InGaAs (In content 31.25%)/Hg0.375Zn0.625S0.5625Se0.4375 heterojunction grown on GaAs(001) by ML-HSE06 + spin-orbit coupling (remark: this method failed a lab check) -> conduction-band offset (Hg0.375Zn0.625S0.5625Se0.4375 minus In0.3125Ga0.6875As) -0.28 eV
AlGaP (Al content 75%)/GaAsP (P content 50%) heterojunction grown on GaAs(001) by ML-HSE06 + spin-orbit coupling (remark: this method failed a lab check) -> conduction-band offset (GaAs0.5P0.5 minus Al0.75Ga0.25P) 0.48 eV
In0.25Al0.5Ga0.25N/InGaN (In content 12.5%) heterojunction grown on GaN(10−10) by ML-HSE06 + spin-orbit coupling (remark: this method failed a lab check) -> conduction-band offset (In0.125Ga0.875N minus In0.25Al0.5Ga0.25N) -0.18 eV
In0.3125Ga0.6875As/Al0.875Ga0.125As0.9375P0.0625 on Ge(110) by ML-HSE06 + spin-orbit coupling (remark: this method failed a lab check) -> conduction-band offset (Al0.875Ga0.125As0.9375P0.0625 minus In0.3125Ga0.6875As) 0.38 eV
In0.25Ga0.75As/Al0.5Ga0.5As0.75P0.25 on In0.25Al0.75As(001) by ML-HSE06 + spin-orbit coupling (remark: this method failed a lab check) -> conduction-band offset (Al0.5Ga0.5As0.75P0.25 minus In0.25Ga0.75As) 0.52 eV
InAlP (In content 56.25%)/In0.5Al0.4375Ga0.0625P heterojunction grown on GaAs(110) by ML-HSE06 + spin-orbit coupling (remark: this method failed a lab check) -> conduction-band offset (In0.5Al0.4375Ga0.0625P minus In0.5625Al0.4375P) 0.02 eV
AlP0.125Sb0.875/In0.5Al0.375Ga0.125As on AlAs0.4375Sb0.5625(110) by ML-HSE06 + spin-orbit coupling (remark: this method failed a lab check) -> conduction-band offset (In0.5Al0.375Ga0.125As minus AlP0.125Sb0.875) -0.56 eV
InAlP (In content 62.5%)/ZnCdSe (Zn content 75%) heterojunction grown on Ge(110) by ML-HSE06 + spin-orbit coupling (remark: this method failed a lab check) -> conduction-band offset (Zn0.75Cd0.25Se minus In0.625Al0.375P) -0.35 eV